Se₄₀Ag₃₂As₁₄S₁₄ glass by ML-r2SCAN+rVV10 (remark: a learned potential made the glass) => formation energy -0.03 eV/atom